These calculated values have been blurred a little, so none is exact

crystal & space group & case & method & remark & transition level above valence band (+1/0) [eV] \\
\hline
HfO2 & Pca21 & Mg atom occupying a Hf site & approximate HSE06 & the host may rearrange around Mg_Hf(+1); the host may rearrange around Mg_Hf(0) & 0.88 \\